Estimates from a network trained on simulations for materials that may not exist (not first-principles results):

Q: What does ML-r²SCAN+rVV10 give for VCl5 (space group P-1)?
A: The modulus of rigidity is 7.5 GPa.

Task: estimate the ML model of the study of a defect (r²SCAN, against HSE06's band edges, with one trapped carrier's self-interaction removed) result for a Zn dopant on a Ga site in LaGaN2 (space group I-42d, no. 122) (remark: further charges may be stable).
Answer: defect formation enthalpy at mid-gap EF under the growth conditions most favourable to the defect 0.56 eV

Q: What does ML-HSE06 give for the (001) facet of Ba2GeSiP4 (space group Fddd, no. 70) (from the bulk band edges)?
A: The ionization potential (IP) is 4.21 eV.

Q: What does ML-r2SCAN give for Cu7P (space group Fm-3m, no. 225)?
A: The ρ(300 K) is 9.4 μΩ·cm.

Task: estimate the ML-r²SCAN+rVV10 with HSE06 band edges result for an aluminum arsenide (110) (F-43m)/bismuth vanadate (010) (C2/c) stack.
Answer: valence band discontinuity ΔEv (positive if higher in AlAs) 2.26 eV

Task: estimate the ML-r²SCAN+rVV10 result for Ag(111) on ZnAl2O4(001) (spinel structure) (remark: this method failed a lab check).
Answer: work of separation (WoS) 0.71 J m⁻²

Q: What does ML-r²SCAN+rVV10 give for P6H8AgN3O2 (space group P21, no. 4)?
A: The effective mass (holes) is 1.69 m_0.

Task: estimate the ML-PBEsol result for dysprosium dialuminide (space group Fd-3m, no. 227).
Answer: ρ(300 K) 37.8 μΩ·cm